Surrogate-model predictions

| Crystal | Functional | Ideal work of separation (W_sep) [J/m^2] |
|---|---|---|
| Fm-3m Ni(110) on Im-3m Li(100) | ML-r²SCAN+rVV10 | 2.71 |